ML-r2SCAN predicts that a (0001) slab of hexagonal Ni2HfTiIr4 in #174 has an adsorption energy E_ads of O at the r2SCAN level of -0.80 eV.

ML-r2SCAN predicts that the (101) surface of PdInRh in P42/mmc has an adsorption energy E_ads of H at the r2SCAN level of -0.60 eV.

ML-RPBE predicts that a (0001) slab of rhombohedral Cd2Co23Ru3 in #166 has an E_ads(N) from RPBE of 0.77 eV.

ML-BEEF-vdW, on RPBE's structures predicts that a (0001) slab of hexagonal TaWIr6 in #187 has an E_ads of CH3 (BEEF-vdW) of 0.39 eV.

ML-r2SCAN gives a (111) slab of cubic Zr4Rh2C in #227 an adsorption energy E_ads of H at the r2SCAN level of -1.16 eV.

ML-RPBE predicts that a (110) slab of tetragonal NbRhPt2 in #139 has a RPBE-calculated adsorption energy E_ads for CO of -1.56 eV.

ML-RPBE gives a (312) slab of orthorhombic Th2AgN in #63 an E_ads(N) from RPBE of -2.17 eV.

ML-r2SCAN gives a (100) slab of monoclinic CoPd4Pt3 in #12 an adsorption energy E_ads of H at the r2SCAN level of -0.59 eV.